Estimates, from a fitted model

# ML-estimated hardness H [GPa]; ML-estimated Debye temperature [K]; ML-estimated thermal conductivity [W/(cm K)]; ML-estimated Young's modulus [GPa]
P6_3/mmc C2GeHf3 is 4.7 440 0.289 305
MnCr2FeS5 is 2.7 350 0.0226 90
Fe0.49Ni0.51As is 5.2 360 0.083 171
As7Ga3Mg6 is 3.8 300 0.0224 78
IrPt5Sc2Si is 6.2 280 0.115 244
HfPb2Sn is 1.0 140 0.157 56
LuFeCu4 is 5.3 290 0.215 131
V2Ni is 6.5 440 0.121 194
YbZn2Bi2 is 1.7 160 0.0192 49.7
FeCo0.98Rh0.02Ni is 1.9 410 0.88 177
Bi3CuErSr is 1.6 160 0.121 56
V3.61Ge0.39 is 7.2 470 0.113 200
As2Se5 is 0.48 160 0.0133 24.8
ScNi3Cd0.28C0.72 is 7.1 370 0.153 191
Al3Ga2Nd is 4.6 360 0.223 111
Sc1.95Yb0.05O3 is 12 670 0.115 229